ML estimates for real and hypothetical materials.

Au1 Co2 Ta2 in P4/mbm | ML-DFT-r2SCAN | least unscreened plasma energy over polarisations 2.78 eV
La6GeP3S2 in C2/m | ML-DFT-r2SCAN | least unscreened plasma energy over polarisations 2.80 eV